According to ML-DFT (r2SCAN), the (100) facet of orthorhombic Rh₆FeIn₅ [#65] has a surface energy of 1.43 J/m².
According to ML-hybrid DFT (HSE06), a vanadium dopant on a Zr site in monoclinic ZrO₂ [#14] (remark: further charges may be stable) has a transition level above valence band (0/-1) of 2.45 eV.
According to ML-DFT (r2SCAN), tetragonal ZrPd₇Sb₂ [#139] has a plasma frequency of 3.63 eV.
At the ML-DFT (r2SCAN) level, cubic In₄SiS₄ [#205] shows a mean lattice thermal conductivity with one isotope of each element at 300 K by the Boltzmann equation in r2SCAN of 4.1 W/(m K).